Estimates, from a fitted model

Columns: ML-estimated forbidden gap [eV]; ML-estimated melting point [K]; ML-estimated thermal conductivity [W/(m K)]; ML-estimated heat of formation [eV/at.]; ML-estimated volume per atom V₀ [Å³]
Cu2HgGe0.85Si0.15Te4, 0.52, 891, 1.37, -0.15, 27.7
BiSCl0.9I0.1, 1.82, 815, 0.80, -0.67, 25.9
Mo0.99Re0.01Se2, 1.42, 1530, 29.2, -0.79, 20.1
Sc2Te2S2O13 [P-1], 4.53, 1114, 1.69, -2.1, 13.81
Ni2NBr, 1.62, 1249, 11.1, -0.22, 14.97
Sc1.9Y0.1Se3, 1.40, 1750, 2.00, -1.9, 23.8
Li5Ga0.2Al0.8Se4, 3.51, 1249, 2.20, -1.4, 19.65
AgP0.75As0.25Se2, 1.66, 810, 0.431, -0.15, 23.5
Ba3Al2Cl2O5, 5.64, 1691, 1.85, -3.3, 19.08
monoclinic TlSbP2S6 [#14], 2.27, 780, 0.83, -0.37, 24.4
Rb0.3K0.7Ti2BiO6, 3.30, 1425, 1.65, -2.6, 12.79
HfS0.06Se2.94, 1.09, 1475, 2.02, -1.2, 23.3
Cd0.2Ga0.8Sb0.96Te0.04, 0.58, 893, 6.6, -0.18, 29.4
BaS0.96Te0.04, 3.65, 2267, 3.67, -2.4, 32.9
NdOI, 4.45, 1691, 2.86, -3.0, 25.3
tetragonal Zn5N3 [#140], 1.21, 1407, 6.7, -0.05, 11.72